Estimates for ideal, clean interfaces

film of AlB2-type YSi$_2$ (10$\bar{1}$0) on cubic IrP$_3$ (100) | ML-r2SCAN+rVV10 (remark: this method failed a lab check: work of separation) | work per unit area to separate the interface into two free surfaces: 2.02 J m-2
Pm-3m FeNi3(110) on P42/mnm MoO2(101) | ML-r2SCAN+rVV10 | work per unit area to separate the interface into two free surfaces: 2.62 J m-2
film of rhombohedral Y$_6$WO$_{12}$ (10$\bar{1}$1) on orthorhombic SrCaSi (001) | ML-r2SCAN+rVV10 | work per unit area to separate the interface into two free surfaces: 1.45 J m-2
film of tetragonal WSi$_2$ (001) on NiAs-type RhTe (10$\bar{1}$0) | ML-r2SCAN+rVV10 | work per unit area to separate the interface into two free surfaces: 1.81 J m-2
film of α-Pt$_2$Si (112) on hexagonal Zn (10$\bar{1}$0) | ML-r2SCAN+rVV10 | work per unit area to separate the interface into two free surfaces: 2.43 J m-2
film of antifluorite Ir$_2$P (110) on orthorhombic InS (010) | ML-r2SCAN+rVV10 (remark: this method failed a lab check: work of separation) | work per unit area to separate the interface into two free surfaces: 1.79 J m-2
Fm-3m Rh2P(100) on Fm-3m Ac(100) | ML-r2SCAN+rVV10 | work per unit area to separate the interface into two free surfaces: 4.09 J m-2
film of cubic TbHg (111) on paraelectric BaAl$_2$O$_4$ (0001) | ML-r2SCAN+rVV10 (remark: this method failed a lab check: work of separation) | work per unit area to separate the interface into two free surfaces: 2.58 J m-2
film of orthorhombic NiSi (111) on hexagonal ScB$_2$ (11$\bar{2}$0) | ML-r2SCAN+rVV10 | work per unit area to separate the interface into two free surfaces: 3.88 J m-2
I4/mmm TaNi2(001) on Fd-3m Pd13Te3(100) | ML-r2SCAN+rVV10 | work per unit area to separate the interface into two free surfaces: 4.69 J m-2
film of orthorhombic Ni$_3$B (010) on cubic PdCu$_3$ (111) | ML-r2SCAN+rVV10 | work per unit area to separate the interface into two free surfaces: 4.04 J m-2
Pb (001) coating on La$_2$O$_3$ (0001) | ML-r2SCAN+rVV10 (remark: this method failed a lab check: a work of adhesion's change between two substrates) | reversible work per unit area to separate the interface into two free surfaces: 0.4 J m-2
film of cubic TiW (111) [bcc (111)] on tetragonal BaTiO$_3$ (210) | ML-r2SCAN+rVV10 (remark: this method failed a lab check: work of separation) | work per unit area to separate the interface into two free surfaces: 2.69 J m-2
film of tetragonal NbTe$_4$ (110) on cubic CaF$_2$ (110) | ML-r2SCAN+rVV10 (remark: this method failed a lab check: work of separation) | work per unit area to separate the interface into two free surfaces: 0.2 J m-2
film of TiO$_2$ (101) (P4$_2$/mnm) on rhombohedral Sb$_2$TeSe$_2$ (0001) | ML-r2SCAN+rVV10 | work per unit area to separate the interface into two free surfaces: 0.29 J m-2
film of cubic LiI (100) on orthorhombic Sr$_3$P$_4$ (100) | ML-r2SCAN+rVV10 | work per unit area to separate the interface into two free surfaces: 0.68 J m-2
P-3m1 Li2CeN2(0001) on P63mc GaN(0001)B | ML-r2SCAN+rVV10 | work per unit area to separate the interface into two free surfaces: 2.43 J m-2
film of hexagonal LaZn$_5$ (10$\bar{1}$0) on hexagonal SrAg$_5$ (11$\bar{2}$1) | ML-r2SCAN+rVV10 | work per unit area to separate the interface into two free surfaces: 1.95 J m-2
Ag (001) coating on Ta$_3$N$_5$ (110) | ML-r2SCAN+rVV10 (remark: this method failed its lab check) | reversible work per unit area to separate the interface into two free surfaces: 1.1 J m-2
Fm-3m PbS(110) on P212121 BaSiO3(001) | ML-r2SCAN+rVV10 | work per unit area to separate the interface into two free surfaces: 0.54 J m-2
film of trigonal MgO$_2$H$_2$ (0001) on tetragonal TmOI (001) | ML-r2SCAN+rVV10 | work per unit area to separate the interface into two free surfaces: 0.19 J m-2
film of orthorhombic TaNi$_3$ (010) on hexagonal Pm (0001) | ML-r2SCAN+rVV10 | work per unit area to separate the interface into two free surfaces: 3.84 J m-2
film of trigonal SrMg$_2$N$_2$ (0001) on orthorhombic BaCO$_3$ (001) | ML-r2SCAN+rVV10 | work per unit area to separate the interface into two free surfaces: 0.71 J m-2
film of fcc Au (100) on fluorite ThO$_2$ (111) | ML-r2SCAN+rVV10 (remark: this method failed a lab check: work of separation) | work per unit area to separate the interface into two free surfaces: 0.83 J m-2